## B2O4Zn in C2/c, monoclinic, temperature: 300
ML-r²SCAN results
lattice contribution to the thermal conductivity at 300 K (directional average, single isotope per element, r2SCAN + BTE): 8.8 W/m·K